Surrogate-model predictions

Task: estimate the ML-predicted r2SCAN+rVV10 result for monoclinic bismuth vanadate (111̄) with an orthorhombic TcP₃(100) overlayer.
Answer: work of separation 0.64 J/m^2